Rb3GdSi2O7(0001) in P63/mmc, No. 194 (from the bulk band edges) was studied in ML-HSE06 hybrid DFT, where its ionization energy equals 4.7 eV.

A neutral missing N atom in Y2HfN3 in P63/mmc, No. 194 (at the N-rich extreme) was studied in ML-r2SCAN meta-GGA, where its formation energy equals 4.2 eV.

Ac2CBr4F4 in P2/c, No. 13 was studied in ML-r2SCAN+rVV10, where its hole mass equals 3.2 m_e.

Within ML-r2SCAN meta-GGA, Cu20Ag3Pt2Au15 in I4/mmm, No. 139 is found to have a plasma frequency of 6.5 eV.